Machine-learning estimates, not calculations

compound	space group	system	functional	result
diamond cubic Si	Fd-3m	K on Si's site next to a vacancy of Si	ML-HSE06	pair binding energy (K_Si(-1) + v_Si(0) → K_Si–v_Si(-1)) 4.48 eV
4H-SiC	-	complex of a F_C substitution and interstitial K	estimated HSE06	equilibrium binding energy at the valence band's top -1.08 eV
monoclinic HfO2	P21/c	Fe_Hf-Sn_Hf pair	ML-estimated HSE06	binding energy associated with Fe_Hf(-1) + Sn_Hf(0) → Fe_Hf–Sn_Hf(-1) 0.01 eV
wurtzite GaN	P63mc	one F atom in place of a host N atom with an empty N lattice site as its nearest neighbour	estimated HSE06	binding energy for all-neutral constituents 0.84 eV
rock-salt MgO	-	F on O's site next to interstitial C	ML-predicted HSE06	binding energy of the -1 complex 2.03 eV
corundum (Al2O3)	-	Fe on Al's site next to N on O's site	surrogate HSE06	pair binding energy at total charge -1 0.48 eV
beta-Ga2O3	C2/m	interstitial F paired with a K atom at an interstitial site	surrogate HSE06	Fermi-level-dependent binding energy at the host's own trapped hole's level 0.05 eV
zinc-blende GaAs	-	sulfur atom occupying an arsenic site beside substitutional cadmium on the gallium sublattice	surrogate HSE06	complex binding energy, Cd_Ga(-1) + S_As(+1) → Cd_Ga–S_As(0) 0.65 eV